a-HfSiO4 with a Ti3Y metal gate, interfacial oxygen 2 nm⁻² by ML-r2SCAN meta-GGA (remark: a learned potential made the glass; this method failed a lab check) → metal gate effective work function 3.74 eV
a-ZrO2 with an AlRh metal gate, interfacial oxygen 7 nm⁻² by ML-r2SCAN meta-GGA (remark: a learned potential made the glass; this method failed a lab check) → metal gate effective work function 4.36 eV
a-SiO2 with an Y3Ba metal gate by ML-r2SCAN meta-GGA (remark: a learned potential made the glass; this method failed a lab check) → metal gate effective work function 2.89 eV
a-HfO2 with a PtHf metal gate by ML-r2SCAN meta-GGA (remark: a learned potential made the glass; this method failed a lab check) → metal gate effective work function 3.63 eV
a-Al2O3 with a crystalline AlW metal gate by ML-r2SCAN meta-GGA (remark: a learned potential made the glass; this method failed a lab check) → metal gate effective work function 3.88 eV
a-Al2O3 with a largely disordered NbPt metal gate by ML-r2SCAN meta-GGA (remark: a learned potential made the glass; this method failed a lab check) → metal gate effective work function 4.41 eV
CrTi on amorphous Al2O3 by ML-r2SCAN meta-GGA (remark: a learned potential made the glass; this method failed a lab check) → metal gate effective work function 3.69 eV
a-ZrO2 with a Cu3Ta metal gate by ML-r2SCAN meta-GGA (remark: a learned potential made the glass; this method failed a lab check) → metal gate effective work function 4.01 eV
a-HfO2 with an AuMn metal gate by ML-r2SCAN meta-GGA (remark: a learned potential made the glass; this method failed a lab check) → metal gate effective work function 4.51 eV
largely disordered Ca3Sc on amorphous ZrO2 with 2 O/nm² between them by ML-r2SCAN meta-GGA (remark: a learned potential made the glass; this method failed a lab check) → metal gate effective work function 3.47 eV
crystalline WZr on amorphous ZrO2 by ML-r2SCAN meta-GGA (remark: a learned potential made the glass; this method failed a lab check) → metal gate effective work function 3.65 eV
a-SiO2 with a TaAu metal gate by ML-r2SCAN meta-GGA (remark: a learned potential made the glass; this method failed a lab check) → metal gate effective work function 4.34 eV
a-HfO2 with a Cr3Ca metal gate by ML-r2SCAN meta-GGA (remark: a learned potential made the glass; this method failed a lab check) → metal gate effective work function 3.28 eV
a-ZrO2 with a largely disordered NiTa metal gate, interfacial oxygen 7 nm⁻² by ML-r2SCAN meta-GGA (remark: a learned potential made the glass; this method failed a lab check) → metal gate effective work function 4.06 eV
largely disordered LuW on amorphous HfSiO4 with 7 O/nm² between them by ML-r2SCAN meta-GGA (remark: a learned potential made the glass; this method failed a lab check) → metal gate effective work function 3.69 eV
a-HfO2 with a crystalline HfTaC2 metal gate by ML-r2SCAN meta-GGA (remark: a learned potential made the glass; this method failed a lab check) → metal gate effective work function 3.87 eV
a-HfO2 with a crystalline Zr3WN4 metal gate by ML-r2SCAN meta-GGA (remark: a learned potential made the glass; this method failed a lab check) → metal gate effective work function 3.95 eV
a-HfO2 with a Ga3Hf metal gate by ML-r2SCAN meta-GGA (remark: a learned potential made the glass; this method failed a lab check) → metal gate effective work function 3.83 eV
largely disordered IrW on amorphous Al2O3 by ML-r2SCAN meta-GGA (remark: a learned potential made the glass; this method failed a lab check) → metal gate effective work function 4.68 eV
a-Al2O3 with a RhHf metal gate, interfacial oxygen 4.5 nm⁻² by ML-r2SCAN meta-GGA (remark: a learned potential made the glass; this method failed a lab check) → metal gate effective work function 4.11 eV
a-Al2O3 with a crystalline TiRu metal gate, interfacial oxygen 2 nm⁻² by ML-r2SCAN meta-GGA (remark: a learned potential made the glass; this method failed a lab check) → metal gate effective work function 4.13 eV
a-HfO2 with a crystalline Hf3TaN4 metal gate by ML-r2SCAN meta-GGA (remark: a learned potential made the glass; this method failed a lab check) → metal gate effective work function 4.36 eV
largely disordered Cu3Zr on amorphous ZrO2 by ML-r2SCAN meta-GGA (remark: a learned potential made the glass; this method failed a lab check) → metal gate effective work function 3.71 eV
a-Al2O3 with a crystalline HfTiN2 metal gate, interfacial oxygen 4.5 nm⁻² by ML-r2SCAN meta-GGA (remark: a learned potential made the glass; this method failed a lab check) → metal gate effective work function 4.87 eV
Co3W on amorphous ZrO2 with 7 O/nm² between them by ML-r2SCAN meta-GGA (remark: a learned potential made the glass; this method failed a lab check) → metal gate effective work function 4.86 eV
a-HfO2 with a crystalline tantalum trialuminide metal gate by ML-r2SCAN meta-GGA (remark: a learned potential made the glass; this method failed a lab check) → metal gate effective work function 3.63 eV
crystalline V3Ru on amorphous Al2O3 by ML-r2SCAN meta-GGA (remark: a learned potential made the glass; this method failed a lab check) → metal gate effective work function 4.13 eV
Pb3Ba on amorphous ZrO2 by ML-r2SCAN meta-GGA (remark: a learned potential made the glass; this method failed a lab check) → metal gate effective work function 3.62 eV
W3Pd on amorphous ZrO2 by ML-r2SCAN meta-GGA (remark: a learned potential made the glass; this method failed a lab check) → metal gate effective work function 4.16 eV
a-ZrO2 with a BeTc metal gate, interfacial oxygen 4.5 nm⁻² by ML-r2SCAN meta-GGA (remark: a learned potential made the glass; this method failed a lab check) → metal gate effective work function 4.19 eV
a-Al2O3 with a crystalline Nb3TiC4 metal gate, interfacial oxygen 7 nm⁻² by ML-r2SCAN meta-GGA (remark: a learned potential made the glass; this method failed a lab check) → metal gate effective work function 4.58 eV
a-HfO2 with a Be3Sr metal gate by ML-r2SCAN meta-GGA (remark: a learned potential made the glass; this method failed a lab check) → metal gate effective work function 3.26 eV